Estimated by a model fitted to DFT

Calculations on tetragonal FeNi(100)/cubic ZnS(110) with ML-estimated r2SCAN+rVV10 (remark: this method failed a lab check: work of separation) yield a work of separation of 1.49 J/m².